Estimates for ideal, clean interfaces

Calculations on an YPt$_3$ (110)/Ba$_2$BiSbO$_6$ (01$\bar{1}$2) stack with ML-r2SCAN+rVV10 (remark: this method failed a lab check: work of separation) yield a work of separation of 1.66 J/m².
Calculations on a NiMnSb (100)/Mo$_3$Si (110) stack with ML-r2SCAN+rVV10 yield a work of separation of 4.18 J/m².
With ML-r2SCAN+rVV10, we obtain for Pm-3m Cu3Au(100) on I4/mcm Cr5B3(001) a work of separation of 4.54 J/m².
With ML-r2SCAN+rVV10, we obtain for Im-3m W(100) on Ibam SiS2(010) (remark: this method failed a lab check: work of separation) a work of separation of 2.31 J/m².
Calculations on a Mo$_3$B$_2$ (201)/CoSn$_2$ (101) stack with ML-r2SCAN+rVV10 yield a work of separation of 3.3 J/m².
Calculations on a Zn (0001)/SnTe (100) stack with ML-r2SCAN+rVV10 (remark: this method failed a lab check: work of separation) yield a work of separation of 0.65 J/m².
Calculations on a Ba$_3$MgNb$_2$O$_9$ (01$\bar{1}$1)/TlCl (110) stack with ML-r2SCAN+rVV10 yield a work of separation of 0.68 J/m².
With ML-r2SCAN+rVV10, we obtain for P63/mmc Ta3AlC2(0001) on C2/c CaAl4O7(110) (remark: this method failed a lab check: work of separation) a work of separation of 2.04 J/m².
Calculations on the Ni$_2$Si (100)–Ga (010) interface with ML-r2SCAN+rVV10 (remark: this method has passed no lab check, and failed one on pairs that react) yield a work of separation of 2.71 J/m².
Calculations on a rhombohedral Ga$_2$O$_3$ (01$\bar{1}$2)/SeO$_2$ (100) stack with ML-r2SCAN+rVV10 yield a work of separation of 0.53 J/m².
Calculations on the C-terminated Ti$_3$AlC (001)–Rh (111) interface with ML-r2SCAN+rVV10 (remark: this method has passed no lab check, and failed one on pairs that react) yield a work of separation of 4.66 J/m².
With ML-r2SCAN+rVV10, we obtain for a ScNi$_2$ (110)/PtTe (0001) stack a work of separation of 2.38 J/m².
Calculations on the N-terminated Ta$_2$N (11$\bar{2}$1)–La (001) interface with ML-r2SCAN+rVV10 (remark: this method has passed no lab check, and failed one on pairs that react) yield a work of separation of 2.5 J/m².
With ML-r2SCAN+rVV10, we obtain for the Ta$_2$C (0001)–Ag (111) interface (remark: this method has passed no lab check, and failed one on pairs that react) a work of separation of 3.28 J/m².
With ML-r2SCAN+rVV10, we obtain for Cmcm CaAg(010) on Pnma Li3PO4(100) (remark: this method failed a lab check: work of separation) a work of separation of 0.91 J/m².
With ML-r2SCAN+rVV10, we obtain for P4/mbm YB4(110) on Pm-3m NbIr3(100) a work of separation of 4.4 J/m².
With ML-r2SCAN+rVV10, we obtain for Pm-3n Nb3Te(111) on R-3m Sb2Te2Se(0001) (remark: this method failed a lab check: work of separation) a work of separation of 2.33 J/m².
With ML-r2SCAN+rVV10, we obtain for a NbGe$_2$ (10$\bar{1}$0)/Ti$_5$Si$_4$ (001) stack a work of separation of 3.4 J/m².
With ML-r2SCAN+rVV10, we obtain for an YP (100)/SrS$_2$ (112) stack (remark: this method failed a lab check: work of separation) a work of separation of 0.65 J/m².
With ML-r2SCAN+rVV10, we obtain for a Ru$_5$Si$_3$ (100)/CaCl$_2$ (010) stack (remark: this method failed a lab check: work of separation) a work of separation of 0.78 J/m².
Calculations on an YZn (100)/SrCaSn (100) stack with ML-r2SCAN+rVV10 (remark: this method failed a lab check: work of separation) yield a work of separation of 1.3 J/m².
With ML-r2SCAN+rVV10, we obtain for a LaRu$_2$ (100)/MnAl (001) stack a work of separation of 3.84 J/m².
With ML-r2SCAN+rVV10, we obtain for a KBiS$_2$ (11$\bar{2}$0)/RbErO$_2$ (0001) stack a work of separation of 0.26 J/m².
Calculations on the Sr-terminated SrHfO$_3$ (010)–Y (0001) interface with ML-r2SCAN+rVV10 (remark: this method failed a lab check: a work of adhesion's change between two substrates) yield a work of separation of 1.54 J/m².
With ML-r2SCAN+rVV10, we obtain for a CrSb (10$\bar{1}$0)/LaS (100) stack a work of separation of 1 J/m².
With ML-r2SCAN+rVV10, we obtain for a rhombohedral LaAlO$_3$ (10$\bar{1}$4)/Sr$_3$P$_2$O$_8$ (01$\bar{1}$2) stack a work of separation of 1.2 J/m².
Calculations on a CaO$_2$ (001)/AgI (100) stack with ML-r2SCAN+rVV10 yield a work of separation of 0.34 J/m².
With ML-r2SCAN+rVV10, we obtain for a Si (110)/Bi$_2$Sn$_2$O$_7$ (110) stack a work of separation of 1.52 J/m².
Calculations on a Zr$_5$Ge$_3$ (10$\bar{1}$0)/RuAl (110) stack with ML-r2SCAN+rVV10 yield a work of separation of 4.02 J/m².
Calculations on a hexagonal ZnS (10$\bar{1}$0) [4H polytype]/SrNb$_2$O$_6$ (011) stack with ML-r2SCAN+rVV10 yield a work of separation of 0.83 J/m².
With ML-r2SCAN+rVV10, we obtain for a SiC (110) [F$\bar{4}$3m]/cubic HfO$_2$ (110) stack a work of separation of 2.35 J/m².
Calculations on a TaSi$_2$ (10$\bar{1}$0)/K (110) stack with ML-r2SCAN+rVV10 yield a work of separation of 1.15 J/m².